Crystal	Functional	Remark	ΔE$_{f}$ [eV per atom]
a-AlSiYO$_{x}$N$_{y}$ (Al:Si:Y = 47:38:15, O:N = 67:33)	ML-r²SCAN	a learned potential made the glass	-2.5
amorphous La41Si37Al16Ta6 oxide	ML-r²SCAN	a learned potential made the glass	-3.3
a-SiAlYTiO$_{x}$N$_{y}$ (Si:Al:Y:Ti = 54:30:10:6, O:N = 60:40)	ML-r²SCAN	a learned potential made the glass	-2.3
amorphous Al48Y34Si10Sc8 oxide	ML-r²SCAN	a learned potential made the glass	-3.4
amorphous Al62Y18Ta15Si5 oxide	ML-r²SCAN	a learned potential made the glass	-3.2
a-As$_{15}$Ge$_{9}$Si$_{8}$Te$_{68}$	ML-r²SCAN+D3	a learned potential made the glass	0.1
amorphous Sb oxynitride with 5% N	ML-r²SCAN	a learned potential made the glass	-1.6
a-SiZrO$_{x}$N$_{y}$ (Si:Zr = 93:7, O:N = 82:18)	ML-r²SCAN	a learned potential made the glass	-2.5
a-SiYO$_{x}$N$_{y}$ (Si:Y = 75:25, O:N = 63:37)	ML-r²SCAN	a learned potential made the glass	-2.4
amorphous Ge23Hg6Cu48S23	ML-r²SCAN+D3	a learned potential made the glass	-0.7
amorphous Si57Mg43 oxynitride with 39% N	ML-r²SCAN	a learned potential made the glass	-2.2
amorphous Se88Fe12 oxide	ML-r²SCAN	a learned potential made the glass	-1.5
amorphous Si86Ce14 oxynitride with 30% N	ML-r²SCAN	a learned potential made the glass	-2.3
amorphous Se86Sc14 oxynitride with 27% N	ML-r²SCAN	a learned potential made the glass	-1.4
amorphous As34Bi18Ga6S33Te9	ML-r²SCAN+D3	a learned potential made the glass	-0.2
a-SiAlTaO$_{x}$N$_{y}$ (Si:Al:Ta = 62:32:6, O:N = 92:8)	ML-r²SCAN	a learned potential made the glass	-2.8
a-Si$_{0.89}$Sc$_{0.06}$Y$_{0.05}$O$_{1.945}$	ML-r²SCAN	a learned potential made the glass	-3.0
amorphous La38Ta36S26 oxide	ML-r²SCAN	a learned potential made the glass	-3.1
a-AlSiO$_{x}$N$_{y}$ (Al:Si = 76:24, O:N = 76:24)	ML-r²SCAN	a learned potential made the glass	-2.6
amorphous Sb77Ta23 oxide	ML-r²SCAN	a learned potential made the glass	-2.0
a-Ti$_{0.58}$Ta$_{0.34}$Te$_{0.08}$O$_{2.17}$	ML-r²SCAN	a learned potential made the glass	-2.6
a-Si$_{0.73}$Ti$_{0.27}$O$_{2}$	ML-r²SCAN	a learned potential made the glass	-2.9
a-Si$_{0.63}$Y$_{0.28}$Ta$_{0.09}$O$_{1.905}$	ML-r²SCAN	a learned potential made the glass	-3.2
a-Si$_{0.65}$Y$_{0.26}$La$_{0.09}$O$_{1.825}$	ML-r²SCAN	a learned potential made the glass	-3.2
a-Ge$_{19}$Sb$_{13}$Se$_{29}$Te$_{39}$	ML-r²SCAN+D3	a learned potential made the glass	-0.1
a-SrSiO$_{x}$N$_{y}$ (Sr:Si = 58:42, O:N = 76:24)	ML-r²SCAN	a learned potential made the glass	-2.7
a-YSiScO$_{x}$N$_{y}$ (Y:Si:Sc = 55:33:12, O:N = 85:15)	ML-r²SCAN	a learned potential made the glass	-3.2
a-AlTaO$_{x}$N$_{y}$ (Al:Ta = 84:16, O:N = 91:9)	ML-r²SCAN	a learned potential made the glass	-2.9
a-Mg$_{0.54}$Ta$_{0.32}$Si$_{0.14}$O$_{1.62}$	ML-r²SCAN	a learned potential made the glass	-3.0
a-AlSiYO$_{x}$N$_{y}$ (Al:Si:Y = 43:30:27, O:N = 95:5)	ML-r²SCAN	a learned potential made the glass	-3.1
amorphous As62Mg27La11 oxide	ML-r²SCAN	a learned potential made the glass	-2.4
a-Ga$_{36}$Se$_{41}$Si$_{9}$Te$_{14}$	ML-r²SCAN+D3	a learned potential made the glass	-0.5